Learned estimates of DFT results for materials that may not exist (not simulated directly):

Q: What does ML-DD-RSH-CAM give for magnesium substituting for yttrium (Mg_Y) in YPSe₃S in P-1 (remark: further charges may be stable)?
A: The trap level E_t − E_v (0/-1) is 0.94 eV.

Task: estimate the ML-DFT (r2SCAN) result for the (0 0 1) TaAl surface in Cmcm.
Answer: E_vac − E_F 4.26 eV

Task: estimate the ML-DFT (r2SCAN) result for SrAu₂SiS₄ in I222.
Answer: r2SCAN electronic dielectric constant 6.09

Q: What does ML-r2SCAN+rVV10 with HSE06 band edges give for C2/m TaAs2(100) on Imma Zn2SnO4(101) [spinel (111)] (remark: this method failed a lab check)?
A: The n-type barrier height is 0.11 eV.